Estimated by a model fitted to DFT

ML-predicted r2SCAN+rVV10 predicts that P4132 Nb3Al2C(100) on Fm-3m HoTe(100) has a work of separation (WoS) of 1.88 J/m^2.